1. amorphous barium titanium oxide (Ba₀.₈₂Ti₀.₁₈O₁.₁₈): ML-r2SCAN with HSE06's shift (remark: a learned potential made the glass; this method failed a lab check) predicted Tauc optical gap 4.0 eV
2. amorphous Y47Nb37Mg16 oxide: ML-r2SCAN with HSE06's shift (remark: a learned potential made the glass; this method failed a lab check) predicted Tauc optical gap 4.6 eV
3. amorphous Te-Si-In (25 at.% Si and 12 at.% In, balance Te): ML-r2SCAN with HSE06's shift (remark: a learned potential made the glass; this method failed a lab check) predicted Tauc optical gap 1.1 eV
4. amorphous Ge-S-Ga (29 at.% S and 6 at.% Ga, balance Ge): ML-r2SCAN with HSE06's shift (remark: a learned potential made the glass; this method failed a lab check) predicted Tauc optical gap 0.6 eV
5. amorphous H oxynitride with 59% N: ML-r2SCAN with HSE06's shift (remark: a learned potential made the glass; this method failed a lab check) predicted Tauc optical gap 5.2 eV
6. amorphous hafnium silicon lanthanum oxide (Si/(Hf+Si+La) = 0.34, La/(Hf+Si+La) = 0.04): ML-r2SCAN with HSE06's shift (remark: a learned potential made the glass; this method failed a lab check) predicted Tauc optical gap 5.8 eV
7. amorphous hafnium germanium aluminum oxide (Ge/(Hf+Ge+Al) = 0.19, Al/(Hf+Ge+Al) = 0.17): ML-r2SCAN with HSE06's shift (remark: a learned potential made the glass; this method failed a lab check) predicted Tauc optical gap 5.4 eV
8. amorphous Se-As-Ge-Te (34 at.% As, 19 at.% Ge and 10 at.% Te, balance Se): ML-r2SCAN with HSE06's shift (remark: a learned potential made the glass; this method failed a lab check) predicted Tauc optical gap 1.1 eV